## HfSiS/single-layer phosphorene
ML-r²SCAN+rVV10 with HSE06 band edges results
remark: this method failed a lab check
n-SBH: 0.79 eV